Estimates for ideal, clean interfaces

Fe2B (211) on BaAg2 (011); ML-predicted r²SCAN+rVV10; work of separation: 1.66 J/m²
ZrW2 (100) on ErMg (100); ML-predicted r²SCAN+rVV10; work of separation: 3.86 J/m²
P-3m1 HfTe2(0001) on I41md TaP(001); ML-predicted r²SCAN+rVV10; work of separation: 1.92 J/m²
ZrC (100) on NbGa3 (001); ML-predicted r²SCAN+rVV10; work of separation: 2.36 J/m²
Pm-3m SmRh(110) on F-43m SiGe(110); ML-predicted r²SCAN+rVV10 (remark: this method failed a lab check: work of separation); work of separation: 2.58 J/m²
Li (111) on MoSe2 (0001); ML-predicted r²SCAN+rVV10 (remark: this method failed a lab check: work of separation); work of separation: 0.92 J/m²
TaN (11-20) [P-62m] on TiB2 (10-11); ML-predicted r²SCAN+rVV10; work of separation: 2.73 J/m²
ScAl3C3 (0001) on Cu2O (111); ML-predicted r²SCAN+rVV10; work of separation: 1.9 J/m²
N-terminated Ti3AlN (111)–Ca (111) interface; ML-predicted r²SCAN+rVV10 (remark: this method has passed no lab check, and failed one on pairs that react); work of separation: 2.2 J/m²
SrPd2 (111) on NdS (100); ML-predicted r²SCAN+rVV10; work of separation: 1.28 J/m²
Ru7B3 (11-20) on BaPd (010); ML-predicted r²SCAN+rVV10; work of separation: 2.39 J/m²
ScB2 (0001) on 4H SiC (0001)A; ML-predicted r²SCAN+rVV10 (remark: this method failed a lab check: work of separation); work of separation: 4.76 J/m²
ZrGe2 (001) on Sr2NI (10-14); ML-predicted r²SCAN+rVV10 (remark: this method failed a lab check: work of separation); work of separation: 0.92 J/m²
V3Sb (111) on Bi2Se3 (0001); ML-predicted r²SCAN+rVV10 (remark: this method failed a lab check: work of separation); work of separation: 2.4 J/m²
NiB (010) on Cu3NbSe4 (100); ML-predicted r²SCAN+rVV10 (remark: this method failed a lab check: work of separation); work of separation: 1.05 J/m²
Ni2Ge (100) on Bi2O2Se (103); ML-predicted r²SCAN+rVV10 (remark: this method failed a lab check: work of separation); work of separation: 1.27 J/m²
WN (10-10) on TaB (010); ML-predicted r²SCAN+rVV10; work of separation: 4.13 J/m²
ScSb (100) on Y2Si2O7 (010); ML-predicted r²SCAN+rVV10 (remark: this method failed a lab check: work of separation); work of separation: 1.19 J/m²
I4/mcm Mo2B(211) on Im-3m Na(100); ML-predicted r²SCAN+rVV10; work of separation: 1.32 J/m²
Bi2Ru2O7 (100) on KI (100); ML-predicted r²SCAN+rVV10 (remark: this method failed a lab check: work of separation); work of separation: 0.59 J/m²
Nb3B2 (111) on MgSiAs2 (110); ML-predicted r²SCAN+rVV10 (remark: this method failed a lab check: work of separation); work of separation: 2.93 J/m²
RbHoSe2 (10-14) on RbErO2 (10-14); ML-predicted r²SCAN+rVV10; work of separation: 0.67 J/m²
RhSi (110) on ZrW2 (110); ML-predicted r²SCAN+rVV10; work of separation: 4.77 J/m²
W2C (010) on CsS (011); ML-predicted r²SCAN+rVV10 (remark: this method failed a lab check: work of separation); work of separation: 1.56 J/m²